SiO2/HfO2 (amorphous, oxide dipole layer with Ac/Ho = 75/25) by ML-r²SCAN (remark: a learned potential made the glass; this method failed a lab check; the HfO2 is largely crystalline) -> ΔVt -0.538 V
SiO2/HfO2 (amorphous, oxide dipole layer with C/Tl = 75/25) by ML-r²SCAN (remark: a learned potential made the glass; this method failed a lab check; the HfO2 is largely crystalline) -> ΔVt -0.960 V
SiO2/HfO2 (amorphous, oxide dipole layer with P/La = 75/25) by ML-r²SCAN (remark: a learned potential made the glass; this method failed a lab check; the HfO2 is largely crystalline) -> ΔVt -0.541 V
SiO2/HfO2 (amorphous, oxide dipole layer with Ga/B = 75/25) by ML-r²SCAN (remark: a learned potential made the glass; this method failed a lab check; the HfO2 is largely crystalline) -> ΔVt 0.097 V